crystalline CuIr on amorphous ZrO2 with 4.5 O/nm² between them
functional: ML-r2SCAN
remark: a learned potential made the glass
rigid work of separation: 2.07 J/m2

Al₂O₃ with an InTi metal gate
functional: ML-r2SCAN
remark: a learned potential made the glass
rigid work of separation: 0.99 J/m2

Al₂O₃ with a crystalline OsPt metal gate
functional: ML-r2SCAN
remark: a learned potential made the glass
rigid work of separation: 1.36 J/m2

Al₂O₃ with an AgSc metal gate
functional: ML-r2SCAN
remark: a learned potential made the glass
rigid work of separation: 3.10 J/m2

HfO₂ with a largely disordered Zr₃Pt metal gate
functional: ML-r2SCAN
remark: a learned potential made the glass
rigid work of separation: 3.89 J/m2

HfO₂ with a VW metal gate
functional: ML-r2SCAN
remark: a learned potential made the glass
rigid work of separation: 3.28 J/m2

HfO₂ with a largely disordered HfPt metal gate, interfacial oxygen 2 nm⁻²
functional: ML-r2SCAN
remark: a learned potential made the glass
rigid work of separation: 4.25 J/m2

SiO₂ with a BaRe metal gate
functional: ML-r2SCAN
remark: a learned potential made the glass
rigid work of separation: 2.32 J/m2

ZrO₂ with a Pd₃Ta metal gate, interfacial oxygen 7 nm⁻²
functional: ML-r2SCAN
remark: a learned potential made the glass
rigid work of separation: 3.37 J/m2

MgMo on amorphous SiO2
functional: ML-r2SCAN
remark: a learned potential made the glass
rigid work of separation: 1.25 J/m2

HfO₂ with an Al₃Pb metal gate
functional: ML-r2SCAN
remark: a learned potential made the glass
rigid work of separation: 1.48 J/m2

ZrO₂ with an Y₃Cu metal gate
functional: ML-r2SCAN
remark: a learned potential made the glass
rigid work of separation: 4.54 J/m2